compound; space group; theory; surface formation energy [J m⁻²]
Ag3VS4 (001); P-42m; ML-r2SCAN; 0.26